Provenance: each value below was estimated by a machine-learned model emulating the named method, and none was calculated or measured. Some random noise has been added.

According to ML-DFT (r2SCAN), the interfacial work of separation (both surfaces relaxed, impurity retained by the one that binds it more strongly) for the RuAl(110)/LaScO₃(001) boundary decorated with nitrogen at 10.7 atoms per nm² (remark: not checked against measurements) equals 1.7 J m⁻².
[ML-r2SCAN+rVV10] The film-substrate work of separation (including relaxation, with the impurity remaining on the surface where it is more stable) for the interface between Be(0001) and MgF₂(101) containing 1.2e15 atoms/cm² of magnesium (remark: this method failed a lab check: a work of adhesion's change between two substrates) is 0.7 J m⁻².
ML-DFT (r2SCAN) predicts the relaxed work of separation (cost per unit area of detaching the film, with the impurity on the more favourable face) for Ni(111) on ZnAl₂O₄(001) with chlorine at a coverage of 0.40 ML between them (remark: not checked against measurements) to be 0.05 J m⁻².
Checked the ML-DFT (r2SCAN) relaxed work of separation for Hf-terminated HfB₂(0001) coated with Pb(111), with an amount of boron equivalent to 1 ML at the boundary (remark: not checked against measurements) and got 2.0 J m⁻².
Property: relaxed separation energy per unit area; system: a layer of Sn(100) on a substrate of Hf-terminated SrHfO₃(101) with 12.1 atoms/nm² of fluorine sandwiched between them (remark: not checked against measurements); ML-DFT (r2SCAN) value: about 1.0 J m⁻².
Based on ML-r2SCAN+rVV10, the relaxed adhesion energy (work per area to split the interface, minimized over which surface keeps the impurity) for Ni(001) on rutile-structured TiO₂(110) with 13.1 atoms/nm² of boron trapped beneath the film (remark: this method failed a lab check: a work of adhesion's change between two substrates) is estimated at 1.7 J m⁻².
Entry for LaGaO₃(120) covered first with an amount of carbon equivalent to 0.81 ML and then with In(101) (remark: not checked against measurements): ML-DFT (r2SCAN) relaxed work of separation (cost per unit area of detaching the film, with the impurity on the more favourable face) = about 0.4 J m⁻².
The work of separation obtained with ML-DFT (r2SCAN) for the In(101)/Mo-terminated Mo₂B(001) boundary decorated with 6.5 atoms/nm² of sulfur (remark: not checked against measurements) is about 0.63 J m⁻².
ML-r2SCAN+rVV10 puts the film-substrate work of separation (including relaxation, with the impurity remaining on the surface where it is more stable) for Sr(111) on N-terminated Ta₂N(1̄21̄1) with 1.14 ML of zirconium between them (remark: this method has passed no lab check, and failed one on pairs that react) at 1.6 J m⁻².
In this work, the interfacial work of separation (both surfaces relaxed, impurity retained by the one that binds it more strongly) for a film of NiAl(110) on BeAl₂O₄(100) with hydrogen at 6.2 atoms per nm² at the interface (remark: this method failed a lab check: a work of adhesion's change between two substrates) at the ML-r2SCAN+rVV10 level is 1.0 J m⁻².
Applied to Al(111) in contact with AlN(101̄0) across an interface containing 0.44 ML of fluorine (remark: this method failed its lab check), ML-r2SCAN+rVV10 gives the relaxed separation work as 2.4 J m⁻².
ML-r2SCAN+rVV10 puts the interfacial work of separation (both surfaces relaxed, impurity retained by the one that binds it more strongly) for the CoAl(110)/MgO(001) junction incorporating magnesium at 0.20 monolayer coverage (remark: this method failed a lab check: a work of adhesion's change between two substrates) at about 0.79 J m⁻².
For Ta-terminated tungsten carbide-structured TaN(0001) covered first with boron at a coverage of 0.83 ML and then with Cr(110) (remark: this method has passed no lab check, and failed one on pairs that react), the ML-r2SCAN+rVV10 relaxed work of separation is 4.7 J m⁻².
What does ML-DFT (r2SCAN) give for the work of adhesion (energy per area to part the interface into relaxed surfaces, leaving the impurity where the energy is lower) of the W(110)/α-cristobalite-structured SiO₂(101) junction incorporating an amount of sulfur equivalent to 3/4 ML (remark: not checked against measurements)? 0.11 J m⁻².
ML-DFT (r2SCAN) interfacial work of separation (both surfaces relaxed, impurity retained by the one that binds it more strongly) for Sb(0001) in contact with Ta-terminated Ta₂N(0001) across an interface containing 13.8 atoms of boron per square nanometre (remark: not checked against measurements): 0.93 J m⁻².
The ML-r2SCAN+rVV10 interfacial work of separation for MgGa₂O₄(001) coated with Ru(0001), with boron at an areal density of 3.6 nm^-2 at the boundary (remark: this method failed a lab check: a work of adhesion's change between two substrates) is about 1.8 J m⁻².
The ML-DFT (r2SCAN) value of the work of separation after relaxation for CuAu(101) on tetragonal zirconia-structured HfO₂(101) with boron at an areal density of 5.6 nm^-2 trapped beneath the film (remark: not checked against measurements) is 0.8 J m⁻².
